Estimates for ideal, clean interfaces

* Mo5Si3(100) [I4/mcm] on top of Th(100) [Fm-3m]: surrogate r2SCAN+rVV10 interfacial work of separation 3.39 J/m^2
* W2C(010) [Pbcn] on top of Ta2O5(110) [C2/c]: surrogate r2SCAN+rVV10 (remark: this method failed a lab check: work of separation) interfacial work of separation 2.27 J/m^2
* CuAu(110) [P4/mmm] on top of Cu2CdGeSe4(001) [I-42m]: surrogate r2SCAN+rVV10 (remark: this method failed a lab check: work of separation) interfacial work of separation 1.04 J/m^2
* MoO3(100) [Pnma] on top of CaSe(100) [Fm-3m]: surrogate r2SCAN+rVV10 interfacial work of separation 0.42 J/m^2
* TiAl3(001) [I4/mmm] on top of CsAgO(110) [I4/m]: surrogate r2SCAN+rVV10 (remark: this method failed a lab check: work of separation) interfacial work of separation 1.16 J/m^2
* CoB(110) [Pnma] on top of MgCl2(0001) [P-3m1]: surrogate r2SCAN+rVV10 (remark: this method failed a lab check: work of separation) interfacial work of separation 0.32 J/m^2
* P2/c InTaO4(110) on Fm-3m BaTe(100): surrogate r2SCAN+rVV10 interfacial work of separation 0.95 J/m^2
* Ni2In3(10-10) [P-3m1] on top of Pd7Se4(010) [P2_12_12]: surrogate r2SCAN+rVV10 interfacial work of separation 2.46 J/m^2
* Pm-3m TiRu(100) on P6/mmm SrPd5(10-10): surrogate r2SCAN+rVV10 interfacial work of separation 5.03 J/m^2
* LiPb(11-20) [R-3m] on top of YZn(110) [Pm-3m]: surrogate r2SCAN+rVV10 interfacial work of separation 1.75 J/m^2
* Pm-3m Ti3AlN(111) on P63/mmc Mg(0001): surrogate r2SCAN+rVV10 interfacial work of separation 2.14 J/m^2
* GeTe(11-20) [R3m] on top of RbHoO2(10-14) [R-3m]: surrogate r2SCAN+rVV10 interfacial work of separation 0.5 J/m^2
* Cmcm YGe(010) on P42/mnm TaO2(110): surrogate r2SCAN+rVV10 interfacial work of separation 1.83 J/m^2
* InSe(0001) [R3m] on top of Ba2OTe(001) [P4/nmm]: surrogate r2SCAN+rVV10 interfacial work of separation 0.29 J/m^2
* Cmcm CaTi2O4(001) on Fm-3m InTe(100): surrogate r2SCAN+rVV10 interfacial work of separation 1.29 J/m^2
* ZrO2(110) [Pca2_1] on top of GaAsO4(01-12) [P3_121]: surrogate r2SCAN+rVV10 interfacial work of separation 1.35 J/m^2
* TaB2(10-11) [P6/mmm] on top of Ta2C(01-11) [P-3m1]: surrogate r2SCAN+rVV10 interfacial work of separation 4.01 J/m^2
* Pd(100) [Fm-3m] on top of YB12(100) [Fm-3m]: surrogate r2SCAN+rVV10 interfacial work of separation 4.22 J/m^2
* AgCu2PS4(010) [Pmn2_1] on top of BiCuS2(001) [Pnma]: surrogate r2SCAN+rVV10 interfacial work of separation 0.74 J/m^2
* Rh(111) [Fm-3m] on top of V2MoO8(010) [Cmm2]: surrogate r2SCAN+rVV10 (remark: this method failed a lab check: work of separation) interfacial work of separation 1.79 J/m^2
* WB2(0001) [P6_3/mmc] on top of Cr5B3(112) [I4/mcm]: surrogate r2SCAN+rVV10 interfacial work of separation 5.63 J/m^2
* BiOI(001) [P4/nmm] on top of CuInSe2(110) [I-42d]: surrogate r2SCAN+rVV10 interfacial work of separation 0.24 J/m^2
* La(111) coating on Nb-terminated Nb2AlC(0001): surrogate r2SCAN+rVV10 (remark: this method has passed no lab check, and failed one on pairs that react) interfacial work of separation 3.09 J/m^2
* I4/mmm Cs2HgO2(110) on Fm-3m K2Te(110): surrogate r2SCAN+rVV10 interfacial work of separation 0.39 J/m^2
* ScSi(001) [Cmcm] on top of NbN(10-11) [P-6m2]: surrogate r2SCAN+rVV10 interfacial work of separation 2.63 J/m^2
* RbDyS2(0001) [R-3m] on top of As2Te3(100) [C2/m]: surrogate r2SCAN+rVV10 interfacial work of separation 0.31 J/m^2
* TaN(10-10) [P-6m2] on top of InP(110) [F-43m]: surrogate r2SCAN+rVV10 (remark: this method failed a lab check: work of separation) interfacial work of separation 0.53 J/m^2
* ScGe(010) [Cmcm] on top of Ru5Si3(010) [Pbam]: surrogate r2SCAN+rVV10 interfacial work of separation 3.58 J/m^2
* CaBr2(110) [Pnnm] on top of BeO(10-10) [P6_3mc]: surrogate r2SCAN+rVV10 interfacial work of separation 0.27 J/m^2
* Ru2B3(10-10) [P6_3/mmc] on top of CuGaSe2(101) [I-42d]: surrogate r2SCAN+rVV10 (remark: this method failed a lab check: work of separation) interfacial work of separation 1.98 J/m^2
* P63mc AlN(11-20) on C2/c BiO2(100): surrogate r2SCAN+rVV10 interfacial work of separation 1.74 J/m^2
* I4/mcm W5Si3(101) on P63/mmc WS2(0001): surrogate r2SCAN+rVV10 (remark: this method failed a lab check: work of separation) interfacial work of separation 0.9 J/m^2